Machine-learning estimates, not calculations

- ZrMo$_{2}$(110) grown on cubic LaAlO$_{3}$(110): surrogate r2SCAN+rVV10 (remark: this method failed a lab check: work of separation) interfacial work of separation 2.45 J/m^2
- Ra(110) grown on Tc(0001): surrogate r2SCAN+rVV10 interfacial work of separation 2.07 J/m^2
- YMg(100) grown on LaCuO$_{3}$(10-14): surrogate r2SCAN+rVV10 interfacial work of separation 6.69 J/m^2
- NaYS$_{2}$(10-14) grown on InP(110): surrogate r2SCAN+rVV10 interfacial work of separation 0.65 J/m^2
- NdCd(111) grown on LiPd(10-11): surrogate r2SCAN+rVV10 interfacial work of separation 2.19 J/m^2
- Co(0001)/C54-structured TiSi$_{2}$(010): surrogate r2SCAN+rVV10 (remark: this method has passed no lab check, and failed one on pairs that react) interfacial work of separation 3.82 J/m^2
- Fe(110) grown on TbHg(100): surrogate r2SCAN+rVV10 interfacial work of separation 3.33 J/m^2
- ThP(100) grown on Mg$_{2}$SiO$_{4}$(101): surrogate r2SCAN+rVV10 (remark: this method failed a lab check: work of separation) interfacial work of separation 1.35 J/m^2
- YB$_{2}$(10-11) grown on CoF$_{2}$(100): surrogate r2SCAN+rVV10 (remark: this method failed a lab check: work of separation) interfacial work of separation 2.64 J/m^2
- TiH$_{2}$(112) grown on YNiSb(110): surrogate r2SCAN+rVV10 (remark: this method failed a lab check: work of separation) interfacial work of separation 2.24 J/m^2
- Ni$_{2}$In$_{3}$(10-10) grown on Ge(110): surrogate r2SCAN+rVV10 (remark: this method failed a lab check: work of separation) interfacial work of separation 2.06 J/m^2
- Im-3m W(110) on Pnma ScAlO3(110): surrogate r2SCAN+rVV10 (remark: this method failed a lab check: work of separation) interfacial work of separation 1.74 J/m^2
- Fm-3m TiC(100) on Fm-3m Rh(110): surrogate r2SCAN+rVV10 interfacial work of separation 3.41 J/m^2
- La$_{2}$O$_{2}$Se(0001) grown on Bi$_{2}$Se$_{3}$(0001): surrogate r2SCAN+rVV10 interfacial work of separation 0.48 J/m^2
- TaIr$_{3}$(110) grown on Zr(10-10): surrogate r2SCAN+rVV10 interfacial work of separation 5.69 J/m^2
- P4/nmm TaMoN(001) on I4/mcm KInTe2(211): surrogate r2SCAN+rVV10 (remark: this method failed a lab check: work of separation) interfacial work of separation 0.8 J/m^2